# Properties predicted by machine learning for real and hypothetical materials

Compound; Symmetry; System; Functional; Remark; (+1/0) donor level above the valence band [eV]
TaVO₅; P2₁/c; oxygen-site carbon; ML-hybrid DFT (HSE06); further charges may be stable; 3.2